These calculated values have been blurred a little, so none is exact

| compound | space group | case | method | remark | result |
|---|---|---|---|---|---|
| polar orthorhombic HfO2 | - | Ti-on-Hf substitution directly beside the Hf monovacancy | approximate HSE06 | Ti_Hf–v_Hf can rearrange into a lower defect; v_Hf can rearrange into a lower defect | reaction energy gain for Ti_Hf(0) + v_Hf(-2) → Ti_Hf–v_Hf(-2) 0.25 eV |
| 4H-SiC | P63mc | Si replacing a C atom beside S substituting for C | approximate HSE06 | - | binding energy (positive if they attract) (S_C(+2) + Si_C(0) → S_C–Si_C(+2)) 0.34 eV |